Calculated results with some random noise added

Crystal & Space group & System & Theory & Remark & Result \\
\hline
cubic scandium sesquioxide & Ia-3 & F on the O site next to Zr on the Sc site (FO–ZrSc) & approximate hybrid DFT (HSE06) & - & binding energy of the complex ($\mathrm{F_{O}}^{•}$ + $\mathrm{Zr_{Sc}}^{×}$ → ($\mathrm{F_{O}}$-$\mathrm{Zr_{Sc}}$)$^{•}$, positive means attraction) 0.27 eV \\
monoclinic hafnium(IV) oxide & P2$_1$/c & Si on the Hf site next to a Cu interstitial ($\mathrm{Si_{Hf}}$–$\mathrm{Cu_{i}}$) & approximate hybrid DFT (HSE06) & - & charge-state transition level (+1/0) under the CBM 1.36 eV \\
gallium mononitride & - & Be on the Ga site next to the Ga vacancy (BeGa–VGa) & approximate hybrid DFT (HSE06) & Be_Ga–v_Ga can rearrange into a lower defect & binding energy of the complex ($\mathrm{Be_{Ga}}$′ + $\mathrm{V_{Ga}}$′′ → ($\mathrm{Be_{Ga}}$-$\mathrm{V_{Ga}}$)′′′, positive means attraction) -0.41 eV \\
h-BN & P63/mmc & Be on B's site next to Mg on B's site & approximate hybrid DFT (HSE06) & Be_B–Mg_B(+2) can rearrange into a lower defect; the host may rearrange around Be_B–Mg_B(+1) & charge-state transition level (+2/+1) referenced to the VBM 0.58 eV \\